Approximate values: calculated results with some random noise added.

The table lists the approximate hybrid DFT (HSE06) energy of the highest-lying transition state in which the impurity atom moves for diffusion of Mg-site Li via Mg vacancies in MgO (magnesium monoxide) (#225, rock-salt, q = -3) (remark: The guest and the vacancy have formal charges of one sign, so they may repel, and be kept together only by the definition) as 1.0 eV.
Evaluating the solute energy difference (germanium interior minus silicon interior) for interstitial O at the Ge/Si(110) interface (1.59×10¹⁴ per cm²) with approximate hybrid DFT (HSE06) gives about 1.63 eV.
We report the approximate DFT (r2SCAN) E$_b$ (energy released on pairing) for (As$_{\mathrm{Si}}$–Sc$_{\mathrm{Si}}$)$^{0}$ formed from As$_{\mathrm{Si}}^{1+}$ + Sc$_{\mathrm{Si}}^{1-}$ for As on Si's site next to Sc on Si's site in 4H-SiC (P63mc) as 0.2 eV.
With exchange and correlation described by approximate HSE06 with spin–orbit coupling, the E$_{seg}$ relative to the bulk for substitutional Ga on Si site 6 (2 Ti and 4 Si neighbours) in plane 2 of the a-Ti$_{0.50}$Si$_{0.50}$/Si contact (wide sample 3) is -1.5 eV.
Next is the InAs/In$_{0.5625}$Al$_{0.4375}$As$_{0.5625}$Sb$_{0.4375}$ interface, coherently strained to (001)-oriented GaSb, where approximate HSE06 with spin–orbit coupling puts the VBO (first layer − the second layer) at about 0.02 eV.
With approximate r2SCAN+rVV10 with HSE06 band edges, the CBO (top layer − the bottom layer) for InSe on MoSeTe is about -0.6 eV.
What does approximate hybrid DFT (HSE06) give for the E$_{CBM}$ - E(0/1+) of the F-vacancy pair (FC–VC) in 4H-carborundum? about 0.50 eV.
With approximate DFT (r2SCAN), the segregation energy from bulk GaAs for Cu as an interstitial at the interface of In0.25Ga0.75As on GaAs(001) (1.56×10¹⁴ per cm²) is -0.09 eV.
Approximate r2SCAN+rVV10 with HSE06 band edges | L12 VIr$_3$(110) on triclinic In$_4$Sn$_3$O$_{12}$(100) (remark: this method failed a lab check: a barrier's change between two metals on one substrate) | p-type Schottky barrier | 3.14 eV
Method: approximate DFT (r2SCAN); property: Gibbs free energy of grain boundary segregation; structure: Se in the Cu matrix (T = 800 K); value: about -0.84 eV.
For N on B's site next to Si on B's site in h-BN (P63/mmc) (remark: the host may rearrange around N_B–Si_B(0)), the approximate PBE0 E$_b$ (energy released on pairing) for (N$_{\mathrm{B}}$–Si$_{\mathrm{B}}$)$^{0}$ formed from N$_{\mathrm{B}}^{0}$ + Si$_{\mathrm{B}}^{0}$ is 0.5 eV.
The approximate hybrid DFT (HSE06) number for the metastable E$_{CBM}$ - E(1−/0) of the La-Sc pair (LaZr–ScZr) in monoclinic zirconium(IV) oxide (remark: the host may rearrange around La_Zr–Sc_Zr(0)) is about 3.7 eV.
Q: What is the approximate hybrid DFT (HSE06) E$_b$ (energy released on pairing) for (Li$_{\mathrm{Ga}}$–H$_{\mathrm{i}}$)$^{1+}$ formed from Li$_{\mathrm{Ga}}^{0}$ + H$_{\mathrm{i}}^{1+}$ for Li on Ga's site next to interstitial H in β-Ga2O3 (C2/m)? A: 0.6 eV.
Within the approximate hybrid DFT (HSE06) approximation, the E$_b$ (energy released on pairing) for Fermi energy at the conduction band edge for the Cu-Ga pair (CuGa–GaAs) in ZB gallium monoarsenide (remark: Cu_Ga–Ga_As can rearrange into a lower defect) takes the value -0.2 eV.
The short answer is that the approximate r2SCAN+rVV10 with HSE06 band edges VBO (bottom layer − the top layer) for the PtSTe/TiNBr vdW heterojunction (remark: unreliable, as it has next to no gap; this method failed a lab check: barrier for holes) is about -0.4 eV.
